Estimates, from a fitted model

For each compound: ML-estimated mean atomic volume [Å³/atom]; ML-estimated enthalpy of formation from the elements [eV atom⁻¹]
BThH$_{9}$N$_{3}$ (No. 14) is 9.59 -0.49